Compound, Space group, System, Method, Remark, Result
AgK2, P6/mmm, -, ML-r2SCAN, without LO-TO splitting, top zone-centre optical mode 138 cm⁻¹
Ba2MnO14Te4Zn, Cc, -, ML-r2SCAN, without LO-TO splitting, top zone-centre optical mode 783 cm⁻¹
(101)-oriented BaCr3La3O12Ti surface, P1, from the bulk band edges, ML-HSE06, -, IP 4.8 eV
"interface of In0.1875Ga0.8125As0.6875Sb0.3125 with In0.25Al0.625Ga0.125As0.375Sb0.625, (001) orientation, at the in-plane lattice constant of InP", -, -, ML-HSE06 + spin-orbit coupling, this method failed a lab check, band offset VBM(In0.1875Ga0.8125As0.6875Sb0.3125) − VBM(In0.25Al0.625Ga0.125As0.375Sb0.625) 0.0 eV
O8Si2SnTi, P21/m, -, ML-r2SCAN, -, static dielectric constant ε0 10
Cr2Ge3Hf4Ni9, I41/amd, -, ML-r2SCAN, -, bulk modulus K 174 GPa
B6CdGe4O21Se, P-6c2, -, ML-DD-r2SCANH with spin-orbit coupling, -, estimated energy gap 5.9 eV
(101)-oriented Al7BiCs2 surface, P-4m2, -, ML-r2SCAN, -, surface energy σ 0.5 J/m^2
AlCr2O6Sc, I41/amd, -, ML-r2SCAN+U, -, bulk modulus K 205 GPa
Li2Ca2ZnSn2Te6, Imm2, -, ML-r2SCAN, -, high-frequency dielectric constant ε∞ (r2SCAN) 12
P2O5 (phosphoric anhydride), P4122, "neutral O vacancy, μ_O at the O-rich limit", ML-r2SCAN, -, E_form 3.5 eV
TaN(100)/1L PdS2 junction, -, -, ML-r2SCAN+rVV10, -, work of separation without relaxation 3.9 J/m^2